# A fitted model's guesses for known or invented materials

ML-r²SCAN+rVV10 shifted to the HSE06 gap run on monoclinic ScBi₇Te₁₀Se₂ (Cc, #9) finished: α_direct at λ = 589 nm = 63 per μm
ML-r²SCAN shifted to the HSE06 gap run on monoclinic SrZnSn₂Sb₂O₉ (P2₁, #4) finished: α_direct at λ = 589 nm = 0 per μm
ML-r²SCAN+rVV10 shifted to the HSE06 gap run on hexagonal cesium lithium hafnium oxide CsLi₇Hf₄O₁₂ (P6̄2m, #189) finished: α_direct at λ = 589 nm = 0 per μm
ML-r²SCAN+rVV10 shifted to the HSE06 gap run on triclinic sodium copper neptunium selenide Na₂Cu₂NpSe₄ (P1̄, #2) finished: α_direct at λ = 589 nm = 11 per μm